Properties predicted by machine learning for possibly hypothetical materials:

With ML-HSE, we obtain for RuOsS4 (space group P2_1/c, no. 14) a predicted VBM–CBM gap of 1.07 eV.
With ML-HSE, we obtain for WS6BrCl6 (space group P-1, no. 2) a predicted VBM–CBM gap of 1.68 eV.
Calculations on Ti3V2O11 (space group C2, no. 5) with ML-HSE yield a predicted VBM–CBM gap of 3.15 eV.
With ML-HSE, we obtain for BaSr2In3F15 (space group Pmc2_1, no. 26) a predicted VBM–CBM gap of 6.69 eV.
Calculations on Tl2Sr4Cu2HgO10 (space group I4/mmm, no. 139) with ML-HSE yield a predicted VBM–CBM gap of 1.16 eV.
Calculations on ScNbTeO6 (space group Pc, no. 7) with ML-HSE yield a predicted VBM–CBM gap of 3.96 eV.
Calculations on Mg9O8(OH)F (space group Pm, no. 6) with ML-HSE06+D3 yield a predicted VBM–CBM gap of 6.04 eV.
With ML-HSE, we obtain for Gd2Be3W2O12 (space group I4_1/acd, no. 142) a predicted VBM–CBM gap of 4.25 eV.
Calculations on Mg2InAlO5 (space group Cmcm, no. 63) with ML-HSE yield a predicted VBM–CBM gap of 4.45 eV.
Calculations on RbCuSnF6 (space group P63mc) with ML-HSE yield a predicted VBM–CBM gap of 1.70 eV.
Calculations on Li2AgSiO4 (space group Pc, no. 7) with ML-HSE yield a predicted VBM–CBM gap of 1.82 eV.
With ML-HSE, we obtain for Sr3Zr9AgO7 (space group P-4n2, no. 118) a predicted VBM–CBM gap of 0.00 eV.
With ML-HSE, we obtain for Ba2PtAg3 (space group Fmmm, no. 69) a predicted VBM–CBM gap of 0.00 eV.
Calculations on Mo19Si5 (space group Pmmm, no. 47) with ML-HSE yield a predicted VBM–CBM gap of 0.00 eV.
Calculations on AgTeF6 (space group P-1, no. 2) with ML-HSE yield a predicted VBM–CBM gap of 0.79 eV.
Calculations on TlBa2InO5 (space group Ima2, no. 46) with ML-HSE yield a predicted VBM–CBM gap of 1.51 eV.
Calculations on CoCu(SeO4)(OH) (space group P2_1/m, no. 11) with ML-HSE yield a predicted VBM–CBM gap of 3.64 eV.
Calculations on Cs2Ca3Y3F18 (space group C2/m) with ML-HSE yield a predicted VBM–CBM gap of 0.19 eV.
Calculations on K3NpF8 (space group I4/mmm, no. 139) with ML-HSE yield a predicted VBM–CBM gap of 3.08 eV.
Calculations on ordered Ba0.5Ca0.5SO4 (space group Pmmn, no. 59) with ML-HSE yield a predicted VBM–CBM gap of 7.98 eV.
With ML-HSE, we obtain for Ca2AlO3F (space group P4/nmm, no. 129) a predicted VBM–CBM gap of 5.60 eV.
Calculations on Ba2PoO (space group Fm-3m, no. 225) with ML-DD-r2SCANH with spin-orbit coupling yield a predicted VBM–CBM gap of 2.33 eV.
Calculations on NaSrAsO4 (space group P6_1, no. 169) with ML-HSE yield a predicted VBM–CBM gap of 5.69 eV.
Calculations on CsTh2Ag2Te3Se (space group Cc, no. 9) with ML-HSE yield a predicted VBM–CBM gap of 0.00 eV.